K2HgO2 (I4/mmm) / ML-DFT (r2SCAN) / longitudinal speed of sound 3.30 km s⁻¹
AgZr2S4 (Fd-3m, no. 227) / ML-DFT (r2SCAN) / longitudinal speed of sound 4.92 km s⁻¹